These calculated values have been blurred a little, so none is exact.

Entry for a defect pair of a La-for-Al substitution and a C-for-O substitution in alpha-Al₂O₃ (R-3c, #167): approximate hybrid DFT (HSE06) association energy (neutral defects, positive if bound) = about 1.22 eV.
In approximate DFT (r2SCAN), the GB segregation energy at the energetically preferred site associated with barium in tungsten at 450 K is -4.10 eV.
System: B_Ga or B_In at the In₀.₅Ga₀.₅As/InP(001) interface (at a coverage of 1.43 × 10¹⁴ atoms cm⁻²); functional: approximate hybrid DFT (HSE06); energy on the In site in the third InP atomic layer relative to the main interface site: -0.02 eV.
For crystalline Pt₃Ag in contact with amorphous Al₂O₃, with 2 interfacial O atoms per nm² (remark: a learned potential made the glass), the unrelaxed work of adhesion expected from approximate DFT (r2SCAN) is 1.2 J/m².
For the E_seg (relative to bulk In₀.₅Al₀.₅As) of substitutional C on the As site at the In₀.₅Al₀.₅As/In₀.₅Ga₀.₅As(001) interface (at a coverage of 0.72 × 10¹⁴ atoms cm⁻²), approximate DFT (r2SCAN) yields about 0.0 eV.
At the approximate DFT (r2SCAN) level, the solute energy within In₀.₅Al₀.₅P referenced to that within In₀.₅Ga₀.₅P for Mn substituting for Al, Ga or In at the In₀.₅Al₀.₅P/In₀.₅Ga₀.₅P(001) interface (at a coverage of 1.55 × 10¹⁴ atoms cm⁻²) is about 0.11 eV.
Modelling a defect pair of F at an interstitial site and a N-for-O substitution in c-In₂O₃ (remark: N_O–F_i(0) can rearrange into a lower defect; the host may rearrange around N_O–F_i(0); N_O–F_i can rearrange into a lower defect; F_i can rearrange into a lower defect) with approximate hybrid DFT (HSE06), one finds that the association energy (neutral defects, positive if bound) is about 1.1 eV.
Entry for a defect pair of a Ti-for-Si substitution and an As-for-Si substitution in 4H-SiC (P6₃mc, #186): approximate hybrid DFT (HSE06) association energy (Fermi energy at the conduction band edge, positive if bound) = about 0.62 eV.
Next is a defect pair of a W-for-Hf substitution and a Mg-for-Hf substitution in monoclinic HfO₂, where approximate hybrid DFT (HSE06) puts the association energy (neutral defects, positive if bound) at about 5.2 eV.
Q: What is the approximate hybrid DFT (HSE06) segregation energy relative to bulk silicon for P in place of Ge or Si at the interface of Si0.5Ge0.5 on Si(111) (1.95×10¹⁴ per cm²) (remark: the alloy is an ordered stand-in)? A: 0.1 eV.
The approximate r2SCAN+rVV10 with HSE06 band edges CBO (top layer − the bottom layer) for a vertical HfSeS/MoSe₂ heterostructure of monolayers is about -0.44 eV.
According to approximate PBE0, the (3-/2-) triple acceptor level above the valence band for an Al-site vacancy in wurtzite AlN (P6₃mc, #186) (remark: v_Al can rearrange into a lower defect) equals 3.60 eV.
For reference, the approximate r2SCAN (VASP, on a learned potential's structure, cutoff ev: 450, mesh ang: 32) segregation energy per point defect for a Σ5(210) iridium grain boundary with phosphorus occupying interstitial position 1 is about -2.46 eV.
For reference, the approximate DFT (r2SCAN) diffusivity activation energy E_A for Ge migration by the vacancy mechanism in Au (Fm-3m, fcc, on Au's site, paired with a vacancy of Au) is 1.1 eV.
Next is a vertical HfS₂/MoS₂ heterostructure of monolayers, where approximate r2SCAN+rVV10 with HSE06 band edges puts the CBO (top layer − the bottom layer) at about -0.65 eV.
Here the GB segregation energy at the energetically preferred site for manganese in aluminum at 900 K is given by approximate DFT (r2SCAN) as -0.30 eV.
